At the ML-HSE level, Nb3SeI3Br4 [P3m1] shows a predicted energy band gap of 1.47 eV.
According to ML-RPBE, the (11-20) surface of NaSnBr3 [R3c] has a ΔE_O (RPBE) of 1.81 eV.
According to ML-r²SCAN+rVV10, a film of Cu2SnTe3 (010) [Imm2] on Si (110) [Fd-3m], fit 2 (remark: this method failed a lab check) has a separation work of 1.44 J/m^2.
According to ML-r²SCAN with HSE06 band edges, a film of Ga on diamond (110) (remark: this method failed a lab check) has an n-type Schottky barrier height of 4.32 eV.